1. CGeHfTa in P-6m2, no. 187: ML-r2SCAN meta-GGA ε″(633 nm) 18.1
2. Ag16La8Ni7Rh in R3c, no. 161: ML-r2SCAN meta-GGA negative of the ratio of the real to the imaginary part of the permittivity at 633 nm 0.23
3. C16H17NO5S in P-1, no. 2: ML-r2SCAN meta-GGA stiffness matrix element C33 25 GPa
4. Al2AsSe2Zn in I-4m2, no. 119: ML-r2SCAN meta-GGA first-order pressure coefficient of the electronic gap 1 meV/GPa